Machine-learning estimates, not calculations

## Fm-3m Co2MnSi(110) on Pm-3m ZrRh3(110)
ML-r2SCAN+rVV10 results
work of separation W_sep: 4.5 J/m^2

## Nb3Se4(11-20) (P6_3/m)/Pb(111) (Fm-3m) stack
ML-r2SCAN+rVV10 results
work of separation W_sep: 0.7 J/m^2

## Mo3B2(201) (P4/mbm)/Ta2B(001) (I4/mcm) stack
ML-r2SCAN+rVV10 results
work of separation W_sep: 5.2 J/m^2

## P63/mmc Ru(0001) on P41212 SiO2(100)
ML-r2SCAN+rVV10 results
remark: this method failed a lab check: work of separation
work of separation W_sep: 2.3 J/m^2

## TiTe2(0001) (P-3m1)/Rh(111) (Fm-3m) stack
ML-r2SCAN+rVV10 results
work of separation W_sep: 1.7 J/m^2

## Ce(111)/PbF2(111) interface
ML-r2SCAN+rVV10 results
remark: this method failed a lab check: a work of adhesion's change between two substrates
work of separation W_sep: 1.7 J/m^2

## ScPt(110) (Pm-3m)/MgSiAs2(110) (I-42d) stack
ML-r2SCAN+rVV10 results
remark: this method failed a lab check: work of separation
work of separation W_sep: 1.6 J/m^2

## WSi2(110) (I4/mmm)/VH2(111) (Fm-3m) stack
ML-r2SCAN+rVV10 results
work of separation W_sep: 2.8 J/m^2

## SrHg(111) (Pm-3m)/ZrSi2(010) (Cmcm) stack
ML-r2SCAN+rVV10 results
work of separation W_sep: 1.8 J/m^2

## Fd-3m LuIr2(111) on I4/mmm TiGa3(001)
ML-r2SCAN+rVV10 results
work of separation W_sep: 4.2 J/m^2

## P4/mmm CoPt(001) on P-6m2 MoC(10-10)
ML-r2SCAN+rVV10 results
work of separation W_sep: 5 J/m^2

## Os(0001) (P6_3/mmc)/NdTe(100) (Fm-3m) stack
ML-r2SCAN+rVV10 results
work of separation W_sep: 2.5 J/m^2

## ThP(100) (Fm-3m)/RbHoS2(0001) (R-3m) stack
ML-r2SCAN+rVV10 results
remark: this method failed a lab check: work of separation
work of separation W_sep: 0.2 J/m^2

## NbRh3(110) (Pm-3m)/Pd4S(100) (P-42_1c) stack
ML-r2SCAN+rVV10 results
work of separation W_sep: 4.4 J/m^2

## Cr(110)/ReO3(110) interface
ML-r2SCAN+rVV10 results
remark: this method has passed no lab check, and failed one on pairs that react
work of separation W_sep: 2.4 J/m^2

## Hf(10-11) (P6_3/mmc)/Pb2O3(100) (P2_1/c) stack
ML-r2SCAN+rVV10 results
remark: this method failed a lab check: work of separation
work of separation W_sep: 4.5 J/m^2